A fitted model's guesses for possibly hypothetical materials

Crystal, Theory, Remark, Electron barrier from the first layer into the second layer [eV]
KTaO3/CaZr0.75Ti0.25O3 on La0.5Y0.5ScO3(001), an ML model of a dielectric-dependent hybrid with spin–orbit coupling, this method failed a lab check, 0.99
"BaSn0.25Ti0.75O3/KTa0.5Nb0.5O3, pseudomorphic on GdScO3(001)", an ML model of a dielectric-dependent hybrid with spin–orbit coupling, this method failed a lab check, -0.26
"SrHfO3/Sr0.5Pb0.5SnO3, pseudomorphic on BaSn0.5Ge0.5O3(001)", an ML model of a dielectric-dependent hybrid with spin–orbit coupling, this method failed a lab check, -2.11
"SrHfO3/Ba0.5Sr0.5ZrO3, pseudomorphic on PbHfO3(001)", an ML model of a dielectric-dependent hybrid with spin–orbit coupling, this method failed a lab check, -0.83
"KTaO3/BiAlO3, pseudomorphic on BiAlO3(001)", an ML model of a dielectric-dependent hybrid with spin–orbit coupling, this method failed a lab check, 0.03
"AgTa0.25Nb0.75O3/NaNbO3, pseudomorphic on La0.5Y0.5Al0.5Sc0.5O3(001)", an ML model of a dielectric-dependent hybrid with spin–orbit coupling, this method failed a lab check, 0.22
"AgNb0.5Sb0.5O3/LaAl0.5In0.5O3, pseudomorphic on KTaO3(001)", an ML model of a dielectric-dependent hybrid with spin–orbit coupling, this method failed a lab check, 2.61
KSbO3/PbTi0.25Ge0.75O3 on K0.5Ag0.5Nb0.75Sb0.25O3(001), an ML model of a dielectric-dependent hybrid with spin–orbit coupling, this method failed a lab check, 2.43
"β-(Al0.375Ga0.625)2O3/β-Al0.75In0.5Ga0.75O3, pseudomorphic on β-Ga2O3(010)", an ML model of a dielectric-dependent hybrid with spin–orbit coupling, this method failed a lab check, -0.82
Ba0.5Pb0.5HfO3/LaScO3 on Ca0.5Pb0.5HfO3(001), an ML model of a dielectric-dependent hybrid with spin–orbit coupling, this method failed a lab check, 1.65
Ba0.5Pb0.5SnO3/Sr0.5Pb0.5TiO3 on Sr0.5Pb0.5SnO3(001), an ML model of a dielectric-dependent hybrid with spin–orbit coupling, this method failed a lab check, 0.35
"β-Sc1.5Y0.25Ga0.25O3/β-AlIn0.25Ga0.75O3, pseudomorphic on β-Al1.25Ga0.75O3(001)", an ML model of a dielectric-dependent hybrid with spin–orbit coupling, this method failed a lab check, -1.05